However they are worded, all statements below give machine-learned estimates of the named method's results, not calculations or measurements. Some random noise has been added.

At the ML-estimated r2SCAN+rVV10 level, the interfacial work of separation (both surfaces relaxed, impurity retained by the one that binds it more strongly) for the Sn(100)/LiNbO3(11-20) stack with 1.2e15 atoms/cm² of H between the layers (remark: this method failed a lab check: a work of adhesion's change between two substrates) is 0.4 J m⁻².
Method: ML-estimated r2SCAN; property: segregation energy per atom (most stable interface position minus a position inside the semiconductor); structure: the Ga-on-Si substitution at the SiGe(100) face beneath a layer of Lu (hcp) (remark: an idealized interface); value: 0.1 eV.
Method: ML-estimated HSE06; property: association energy (positive means attraction) for neutral pair from neutral constituents; structure: the niobium-platinum pair (Nb<sub>Si</sub>–Pt<sub>i</sub>) in zinc blende Si<sub>0.5</sub>Ge<sub>0.5</sub> (chemically ordered alloy); value: about 2.6 eV.
The ML-estimated r2SCAN result for the best-site segregation energy of a single W interstitial in the interfacial region of Rh2Sb/Si(100) (remark: an idealized interface) is about -2.2 eV.
The ML-estimated r2SCAN functional places the relaxed separation work for a film of Co(0001) on Al-ended V2AlC(0001) with C at 9.9 atoms per nm² at the interface (remark: not checked against measurements) at 3.1 J m⁻².
The short answer is that the ML-estimated r2SCAN segregation energy (final minus initial energy as the dopant leaves the semiconductor interior for the best interface site) for N at a site normally held by Si at the junction of alpha-FeSi2 (tetragonal) and Si(100) (remark: an idealized interface) is about -1.1 eV.
If ML-estimated r2SCAN is used for a single Ta interstitial sitting between the ZrCu5 film and the Si(111) surface (remark: an idealized interface), the resulting energy of segregation (dopant at the optimal interface site minus dopant in the semiconductor) is -2.68 eV.
The ML-estimated r2SCAN bulk-to-interface transfer energy (dopant energy at the best interface site minus that in the semiconductor) for Al occupying one Si site in the interfacial region of TaNi2/Si(111) (remark: an idealized interface) is about -2.0 eV.
For Sb on Te's site next to W on Cd's site in zinc-blende CdTe (F-43m), the E_bind for neutral defects (energy released on pairing) at the ML-estimated HSE06 level of theory is 1.5 eV.
Applied to a defect pair of a vanadium-for-Cd substitution and a S-for-Te substitution in cubic CdTe, ML-estimated HSE06 gives the Eb (neutral pair from neutral constituents, isolated defects minus complex) as 0.4 eV.
Checked the ML-estimated HSE06 binding energy (positive if they attract) (between neutral defects) for the Pt_Ge–O_i complex in zinc-blende Si0.5Ge0.5 (long-range-ordered alloy) and got about 0.58 eV.
The ML-estimated HSE06 data give the binding energy of the complex (neutral pair from neutral constituents, positive means attraction) for the H_C–Naᵢ pair in 4H-SiC as about 3.77 eV.
Going by ML-estimated r2SCAN, the interfacial work of separation (both surfaces relaxed, impurity retained by the one that binds it more strongly) for the Ti(0001)/Sr-ended SrHfO3(010) stack with an amount of Cl equivalent to 1/3 ML between the layers (remark: not checked against measurements) should be about 0.7 J m⁻².
For the pair binding energy (energy cost of separating the pair) for neutral pair from neutral constituents of a Re–Y defect pair (Re$_\text{Ge}$–Y$_\text{Si}$) in zinc blende Si$_{0.5}$Ge$_{0.5}$ (ordered alloy phase), ML-estimated HSE06 yields 2.0 eV.
For the Re_Ga–Na_i pair in cubic gallium monoarsenide, the pairing energy (neutral defects, isolated defects minus complex) expected from ML-estimated HSE06 is 0.6 eV.
The ML-estimated HSE06 data give the binding energy Eb for neutral defects (> 0 is attractive) for barium substituting for silicon neighboring arsenic substituting for oxygen in hafnon (HfSiO4) as about 3.39 eV.
Next is the bismuth–titanium complex (Bi_Y–Ti_Y) in cubic yttrium(III) oxide (Ia-3), where ML-estimated HSE06 puts the complex binding energy (neutral defects, positive means attraction) at about 0.83 eV.
Checked the ML-estimated HSE06 attachment energy (one extra neutral interstitial joining a neutral cluster, positive if bound) for a complex of one vacancy and one S on adjoining lattice sites in Si with a single Cr interstitial attached and got about 2.82 eV.
